SiO2-Ta2O5-ZrO2 glass (35.5 mol% ZrO2 and 18.3 mol% Ta2O5, balance SiO2)
functional: ML-r2SCAN+rVV10
remark: a learned potential made the glass
elastic modulus: 82 GPa

amorphous Hf42La41Bi17 oxide
functional: ML-r2SCAN+rVV10
remark: a learned potential made the glass
elastic modulus: 90 GPa